Surrogate-model predictions

{"compound": "cubic Sc2O3", "space_group": "Ia-3", "system": "Mn_i defect and a single As atom replacing O side by side", "method": "ML-HSE06", "complex binding energy for total charge +4 [eV]": 0.17}
{"compound": "wurtzite GaN", "system": "Cd on Ga's site next to interstitial O", "method": "ML-HSE06", "remark": "shallow levels aren't counted", "thermodynamic +1/0 level above the valence band [eV]": 0.36}
{"compound": "rutile GeO2", "system": "first-neighbour pair formed by the K_i defect and La occupying one Ge site", "method": "estimated HSE06", "binding energy of the pair in charge state +1 [eV]": 0.38}
{"compound": "zinc-blende GaAs", "space_group": "F-43m", "system": "nearest-neighbour configuration of a single F atom replacing As and Ga on the As sublattice", "method": "ML-predicted HSE06", "reaction energy gain for F_As(+2) + Ga_As(-2) → F_As–Ga_As(0) [eV]": 1.41}
{"compound": "Hf0.5Zr0.5O2 in hafnia's polar orthorhombic form, with Hf and Zr in alternate (001) planes", "system": "nearest-neighbour configuration of one Y atom in place of a host Zr atom and the Mn interstitial", "method": "estimated HSE06", "remark": "shallow levels aren't counted", "distance of the +3/+2 level below the conduction band [eV]": 3.88}
{"compound": "monoclinic HfO2", "system": "Ca_Hf-C_i complex", "method": "estimated HSE06", "remark": "shallow levels aren't counted", "-1/-2 level relative to the VBM [eV]": 3.62}
{"compound": "InGaZnO4", "space_group": "P2/m", "system": "Ti in place of one In atom beside substitutional Fe on the In sublattice, an ordered alloy", "method": "ML-HSE06", "remark": "shallow levels aren't counted", "(+2/+1) level measured from the valence band maximum [eV]": 0.09}
{"compound": "rock-salt MgO", "system": "phosphorus in place of one magnesium atom paired with interstitial carbon", "method": "ML-HSE06", "remark": "shallow levels aren't counted", "0/-1 level, VBM-referenced [eV]": 4.71}
{"compound": "bixbyite In2O3", "system": "complex of Be substituting for In and substitutional Ga on the In sublattice", "method": "ML-estimated HSE06", "remark": "shallow levels aren't counted", "location of ε(0/-1) above the valence band edge [eV]": 1.27}
{"compound": "orthorhombic Si2N2O", "system": "iron at a silicon site paired with a sulfur atom occupying an oxygen site", "method": "ML-HSE06", "remark": "shallow levels aren't counted", "energy of the +2/+1 transition above the valence band top [eV]": 0.49}
{"compound": "wurtzite AlN", "system": "complex of substitutional Li on the Al sublattice and interstitial Cl", "method": "ML-HSE06", "remark": "shallow levels aren't counted", "location of ε(+2/+1) above the valence band edge [eV]": 0.11}
{"compound": "α-Al2O3", "system": "Re-on-Al substitution in the first coordination shell of Ti on the Al sublattice", "method": "ML-HSE06", "remark": "shallow levels aren't counted", "0/-1 level, VBM-referenced [eV]": 5.95}
{"compound": "silicon", "system": "first-neighbour pair formed by one S atom in place of a host Si atom and the Li_i defect", "method": "estimated HSE06", "remark": "shallow levels aren't counted", "thermodynamic +2/+1 level above the valence band [eV]": 0.06}
{"compound": "zinc-blende ZnS", "space_group": "F-43m", "system": "nearest-neighbour configuration of the Co interstitial and one C atom in place of a host S atom", "method": "ML-HSE06", "remark": "shallow levels aren't counted", "+2/+1 thermodynamic level (from VBM) [eV]": 0.16}
{"compound": "BN", "space_group": "F-43m", "system": "one Ni atom in place of a host B atom with a single N atom replacing B as its nearest neighbour", "method": "estimated HSE06", "remark": "shallow levels aren't counted", "+1/0 level relative to the VBM [eV]": 1.93}
{"compound": "BAs", "system": "interstitial Au [+1], zinc-blende", "method": "estimated r2SCAN", "migration barrier [eV]": 1.16}
{"compound": "monoclinic ZrO2", "system": "Li occupying one Zr site in the first coordination shell of a single Na interstitial", "method": "ML-estimated HSE06", "binding energy (attraction positive) for Li_Zr(-3) + Na_i(+1) → Li_Zr–Na_i(-2) [eV]": 1.72}
{"compound": "SiGe, ordered as zinc blende (the real alloy is random)", "system": "nearest-neighbour pair of a single Ge vacancy and N occupying one Si site", "method": "ML-predicted HSE06", "remark": "shallow levels aren't counted", "-1/-2 thermodynamic level (from VBM) [eV]": 0.87}
{"compound": "α-germanium", "system": "substitutional Cl dopant neighboring interstitial vanadium", "method": "estimated HSE06", "remark": "shallow levels aren't counted", "transition level above valence band (+2/+1) [eV]": 0.14}
{"compound": "AlAs", "system": "Al-site Ta with an adjacent Al vacancy carrying total charge -1, zinc-blende", "method": "ML-predicted r2SCAN", "migration barrier [eV]": 2.06}
{"compound": "α-quartz SiO2", "system": "C replacing an O atom next to Zn replacing a Si atom", "method": "surrogate HSE06", "remark": "shallow levels aren't counted", "charge transition level (-2/-3) below the conduction band minimum [eV]": 1.15}
{"compound": "C", "space_group": "Fd-3m", "system": "vacancy-mediated Be diffusion, diamond-cubic, on C's site, paired with a vacancy of C, charge 0", "method": "ML-r2SCAN", "kinetic barrier to long-range diffusion [eV]": 7.19}
{"compound": "zinc-blende GaP", "space_group": "F-43m", "system": "Sc_Ga-V_Ga pair", "method": "ML-HSE06", "binding energy (positive if they attract) (Sc_Ga(0) + v_Ga(0) → Sc_Ga–v_Ga(0)) [eV]": 0.14}
{"compound": "hafnon, HfSiO4", "system": "Sb_int, q = +5", "method": "ML-estimated r2SCAN", "migration barrier [eV]": 1.93}
{"compound": "SiC", "space_group": "F-43m", "system": "Zr_Si–V_Si complex [+2], 3C", "method": "surrogate r2SCAN", "migration barrier [eV]": 6.1}
{"compound": "β-Si3N4", "system": "interstitial chromium beside a C_Si substitution", "method": "surrogate HSE06", "binding energy with the Fermi level at mid-gap [eV]": 1.88}
{"compound": "hexagonal La2O3", "space_group": "P-3m1", "system": "C-on-O substitution and interstitial C on neighbouring sites", "method": "surrogate HSE06", "remark": "shallow levels aren't counted", "thermodynamic -2/-4 level above the valence band [eV]": 4.58}
{"compound": "YOF", "space_group": "R-3m", "system": "vanadium migration by the interstitial mechanism, rhombohedral, charge 0", "method": "surrogate r²SCAN", "migration barrier [eV]": 1.49}
{"compound": "β-Ga2O3", "space_group": "C2/m", "system": "single C interstitial immediately neighbouring Mo substituting for Ga", "method": "ML-estimated HSE06", "remark": "shallow levels aren't counted", "transition level for +2/+1 relative to the VBM [eV]": 2.33}
{"compound": "SnO", "space_group": "P4/nmm", "system": "interstitial beryllium diffusion, tetragonal, charge +2", "method": "surrogate r2SCAN", "migration barrier [eV]": 0.72}
{"compound": "2H-MoS2", "system": "sodium atom occupying a molybdenum site paired with a sulfur atom at an interstitial site", "method": "ML-predicted HSE06", "remark": "shallow levels aren't counted", "(+1/0) level measured from the valence band maximum [eV]": 0.32}
{"compound": "wurtzite ZnO", "system": "Cd_Zn-N_O pair", "method": "estimated HSE06", "E_B (neutral) [eV]": 0.23}